These calculated values have been blurred a little, so none is exact

[approximate HSE06] α-Ge, nearest-neighbor pair of interstitial F and Al replacing a Ge atom: binding energy, neutral complex from neutral partners = 1.69 eV
[approximate HSE06] zinc-blende AlAs (F-43m), Si_Al-V_Al pair (remark: Si_Al–v_Al can rearrange into a lower defect; v_Al can rearrange into a lower defect): binding energy, neutral complex from neutral partners = 1.67 eV
[approximate HSE06] BN (F-43m), complex of S at a N site and a V_N vacancy (remark: S_N–v_N(0) can rearrange into a lower defect; S_N–v_N(-2) can rearrange into a lower defect; S_N–v_N(-2) has rearranged away from the named sites; S_N–v_N can rearrange into a lower defect): location of ε(0/-2) above the valence band edge = 4.37 eV
[approximate r2SCAN] HfSiO4, interstitial Ge atoms carrying total charge 0, zircon-type (remark: The lowest form's or the saddle's largest moves, in the smaller cell and then in HSE06, add up to over 0.8 Å, so HSE06's value is less sure): migration enthalpy (along [0 0 1]) = 0.53 eV
[approximate HSE06] wurtzite AlN, Ca atom occupying an Al site next to a Mg_Al substitution: fixed-charge binding energy (q = -2) = -1.12 eV
[approximate HSE06] polar orthorhombic HfO2, complex of Sr at a Hf site and Ta at a Hf site: neutral complex dissociation energy = 3.53 eV
[approximate HSE06] cubic Y2O3, 1NN complex of Al occupying one Y site with the F_O substitutional defect: pair binding energy for a Fermi level at the conduction band's bottom = -0.03 eV
[approximate HSE06] θ-Al2O3, complex of substitutional Si on the Al sublattice and a Si atom occupying an Al site: defect-pair binding energy for Si_Al(+1) + Si_Al(+1) → Si_Al–Si_Al(+2) = -0.42 eV
[approximate HSE06] InGaZnO4 (P2/m), 1NN complex of the V_Ga defect with one W atom in place of a host In atom, an ordered alloy (remark: W_In–v_Ga can rearrange into a lower defect; W_In(+3) may not be converged; v_Ga(-1) can rearrange into a lower defect; v_Ga can rearrange into a lower defect): binding energy of the +2 complex = 1.72 eV
[approximate r2SCAN] rock-salt ZrN, Ti on the Zr site paired with a Zr vacancy (remark: The lowest form has the vacancy as far from the guest as the definition allows, so they may repel, and be kept together only by the definition): migration barrier (in all three dimensions) = 4.13 eV
[approximate HSE06] 3C-SiC (F-43m), nearest-neighbour pair of an empty Si lattice site and the P_Si substitutional defect (remark: P_Si–v_Si can rearrange into a lower defect; v_Si can rearrange into a lower defect): binding energy with pair and constituents neutral = 1.4 eV
[approximate HSE06] litharge-type SnO, first-neighbour pair formed by substitutional N on the O site and Ga substituting for Sn: binding energy in the neutral charge state = 0.77 eV
[approximate HSE06] alpha-quartz SiO2, complex of tin substituting for silicon and a fluorine interstitial (remark: Sn_Si–F_i can rearrange into a lower defect; F_i can rearrange into a lower defect): binding energy (positive if they attract) (between neutral defects) = 0.73 eV
[approximate HSE06] zinc-blende GaAs, N on the As sublattice as a nearest neighbour of one S atom in place of a host As atom (remark: the host may rearrange around N_As–S_As(-1)): transition level below conduction band (+1/-1) = -0.28 eV
[approximate HSE06] wurtzite GaN, Ca_Ga-Ge_Ga pair: pair binding energy (Ca_Ga(-1) + Ge_Ga(+1) → Ca_Ga–Ge_Ga(0)) = 0.56 eV
[approximate HSE06] LiTaO3, Ca interstitial [+2], rhombohedral (remark: In r2SCAN the search met a form with two or more host atoms on other elements' sites, 3.2 eV under the path's top): diffusion barrier (in all three dimensions) = 4.36 eV